Surrogate-model predictions for known or invented materials (not first-principles results):

[ML-r2SCAN+rVV10] Ge3F8 (P21/c), (001) surface, from the bulk band edges: ionization potential (IP) = 7.99 eV
[ML-r2SCAN with HSE06 band edges] Ca2BeGe3P6 (I-42d), missing germanium atom, optimal growth conditions for forming the defect (remark: further charges may be stable): formation energy for EF in the middle of the band gap = 1.35 eV
[ML-DFT-r2SCAN] SrY6HfN8 (Fm-3m), 300 K: lattice thermal conductivity κl in the absence of isotopic disorder = 7.2 W/(m·K)
[ML-r2SCAN+rVV10 with HSE06 band edges] Nd2O2Te (101)/Si (100) interface, coincidence cell 3 (remark: 4f levels left out): hole barrier from Nd2O2Te into Si = -0.44 eV